Properties predicted by machine learning for known or invented materials

* NiAl (110) bonded to B-type pentoxide-structured Nb2O5 (110): ML-r2SCAN+rVV10 (remark: this method failed a lab check) W_sep 1.03 J/m2
* AgMg (110) bonded to spinel-structured MgAl2O4 (001): ML-r2SCAN+rVV10 (remark: this method failed a lab check) W_sep 0.64 J/m2
* CoAl (110) bonded to ThH2-structured Pt2Si (100): ML-r2SCAN+rVV10 (remark: this method failed a lab check) W_sep 3.54 J/m2
* Zn (0001) bonded to FeB-structured HfSi (210): ML-r2SCAN+rVV10 (remark: this method failed a lab check) W_sep 1.86 J/m2
* Tl (0001) bonded to sinoite-structured Si2N2O (010): ML-r2SCAN+rVV10 (remark: this method failed a lab check) W_sep 0.92 J/m2
* Au (111) bonded to pseudobrookite-structured Ta3N5 (110): ML-r2SCAN+rVV10 (remark: this method failed a lab check) W_sep 1.06 J/m2
* Pt3Sn (111) bonded to X1 oxyorthosilicate-structured La2SiO5 (100): ML-r2SCAN+rVV10 (remark: this method failed a lab check) W_sep 1.08 J/m2
* Rh(111) on VB(101) (CrB structure): ML-r2SCAN+rVV10 (remark: this method failed a lab check) W_sep 4.97 J/m2
* NiAl(110) on LaGaO3(010) (orthorhombic perovskite structure): ML-r2SCAN+rVV10 (remark: this method failed a lab check) W_sep 2.23 J/m2
* Tl(0001) on Mg-ended KMgF3(001) (cubic perovskite structure): ML-r2SCAN+rVV10 (remark: this method failed a lab check) W_sep 0.34 J/m2
* Zn (0001) bonded to Ti-terminated Mn5Si3-structured Ti5Si3 (0001): ML-r2SCAN+rVV10 (remark: this method failed a lab check) W_sep 2.69 J/m2
* Ag (111) bonded to Ta-terminated aluminium diboride-structured TaB2 (0001): ML-r2SCAN+rVV10 (remark: this method failed a lab check) W_sep 3.29 J/m2
* Re (0001) bonded to berlinite-structured GaPO4 (01−12): ML-r2SCAN+rVV10 (remark: this method failed a lab check) W_sep 1.51 J/m2
* In(101) on Ti-ended Ti2AlN(0001) (211 MAX structure): ML-r2SCAN+rVV10 (remark: this method failed a lab check) W_sep 3.18 J/m2
* Cr(110) on TiB(210) (FeB structure): ML-r2SCAN+rVV10 (remark: this method failed a lab check) W_sep 4.21 J/m2
* In (101) bonded to Pd-terminated delafossite-structured PdCoO2 (0001): ML-r2SCAN+rVV10 (remark: this method failed a lab check) W_sep 3.70 J/m2
* Sc(0001) on GaN(10−10) (wurtzite structure): ML-r2SCAN+rVV10 (remark: this method failed a lab check) W_sep 3.45 J/m2
* RuAl (110) bonded to shcherbinaite-structured V2O5 (001): ML-r2SCAN+rVV10 (remark: this method failed a lab check) W_sep 1.41 J/m2
* Ce (111) bonded to X2 oxyorthosilicate-structured Y2SiO5 (001): ML-r2SCAN+rVV10 (remark: this method failed a lab check) W_sep 1.41 J/m2
* Cu(111) on Ta2Si(101) (CuAl2 structure): ML-r2SCAN+rVV10 (remark: this method failed a lab check) W_sep 3.72 J/m2
* Cu (001) bonded to Mo-terminated tungsten carbide-structured MoC (0001): ML-r2SCAN+rVV10 (remark: this method failed a lab check) W_sep 4.02 J/m2
* Mo(110) on BAs(110) (zinc blende structure): ML-r2SCAN+rVV10 (remark: this method failed a lab check) W_sep 3.21 J/m2
* Co(0001) on Nb-ended NbB2(0001) (aluminium diboride structure): ML-r2SCAN+rVV10 (remark: this method failed a lab check) W_sep 5.20 J/m2
* Ta (110) bonded to rock salt-structured TiC (110): ML-r2SCAN+rVV10 (remark: this method failed a lab check) W_sep 5.56 J/m2